Rough figures, taken from calculations and perturbed at random

| Compound | Space group | System | Method | Result |
|---|---|---|---|---|
| LiTaO3 | R3c | F migration by the interstitial mechanism, rhombohedral, charge -1 | approximate HSE | 3D migration barrier 0.71 eV |
| cubic BAs (boron arsenide) | #216 | interstitial chlorine (Cl_i) diffusion, zinc-blende, 1+ charge state | approximate r²SCAN | 3D migration barrier 1.5 eV |
| tetragonal TiO2 (titania) | #141 | interstitial hafnium (Hf_i) diffusion, anatase, 4+ charge state | approximate HSE | 3D migration barrier 2.11 eV |
| monoclinic Al2O3 (aluminum oxide) | #12 | interstitial tantalum (Ta_i) diffusion, θ-phase, 2+ charge state, unpaired electrons: 1 | approximate r²SCAN | ΔE_m ([0 0 1] direction) 2.33 eV |